Properties predicted by machine learning for materials that may not exist (not first-principles results)

Within ML-r²SCAN+rVV10, the interface between Au(111) and NbC(110) (remark: this method failed a lab check) is found to have a work of separation of 2.81 J m⁻².

Within ML-r²SCAN with hybrid band edges, an amorphous B$_{0.6}$Ba$_{0.4}$O$_{1.3}$/1L-MoSe$_{2}$ stack (remark: a learned potential made the glass; this method failed a lab check) is found to have a conduction-band offset ΔE$_{c}$ (insulator relative to the semiconductor) of 3.21 eV.

The (011) surface of Li6Nd(BO3)3 (P21/c) was studied in ML-r2SCAN (remark: 4f levels left out), where its ionization potential equals 5.08 eV.

Within ML-r2SCAN, the (12$\bar{2}$) facet of monoclinic MnRhCuIn (P2$_{1}$/m) is found to have an E$_{vac}$ − E$_{F}$ of 4.47 eV.

Within ML-r2SCAN, EuTa4Zn2SbPt19 (P-6) is found to have a bare plasma frequency ω$_{pl}$ of 2.09 eV.

Within ML-r2SCAN, tetragonal VFeRh (P4/nmm) is found to have a bare plasma frequency ω$_{pl}$ of 3.82 eV.

Within ML-r²SCAN+rVV10, amorphous Si30Ta21Se33Ti16 (remark: a learned potential made the glass) is found to have a formation energy relative to the pure elements of -0.55 eV/atom.

amorphous Fe62Na38 oxide was studied in ML-r²SCAN+rVV10 (remark: a learned potential made the glass), where its mass density equals 4.12 g/cm3.

tetragonal NaGd$_{2}$Sc$_{3}$Si$_{2}$O$_{12}$ (I4$_{1}$/acd) was studied in ML-r2SCAN, where its shear modulus of elasticity equals 80 GPa.

monoclinic Ba$_{10}$Cu$_{3}$Ni$_{4}$As$_{3}$ (P2$_{1}$/m) was studied in ML-r2SCAN, where its shear modulus of elasticity equals 11.6 GPa.

Within ML-r²SCAN+rVV10, amorphous Zr$_{0.57}$Ta$_{0.24}$Ge$_{0.11}$Te$_{0.08}$O$_{2.12}$ (remark: a learned potential made the glass) is found to have a mass density of 6.00 g/cm3.

Within ML-r2SCAN, Ba5Au2O8 (P63/m) is found to have a hole eff. mass of 2.98 m_e.

Within ML-PBEsol, the (101) facet of monoclinic Rh$_{2}$Si$_{3}$Bi (P2$_{1}$/m) is found to have a surface energy σ of 1.00 J m⁻².

the CaPS$_{3}$ bilayer was studied in ML-r²SCAN+rVV10 (remark: this method failed a lab check), where its work of separation equals 0.203 J m⁻².

Within ML-HSE06+SOC, the interface of Cd$_{0.25}$Zn$_{0.75}$Te with CdTe$_{0.1875}$Se$_{0.8125}$ grown on GaSb(001) (remark: this method failed a lab check) is found to have a conduction band offset of the second layer with respect to the first layer of -1.09 eV.

Antisite S on the B sublattice in tetragonal AuBS$_{2}$ (I$\bar{4}$2d) was studied in ML-HSE06 (remark: further charges may be stable), where its (-/0) acceptor level above the valence band equals 0.90 eV.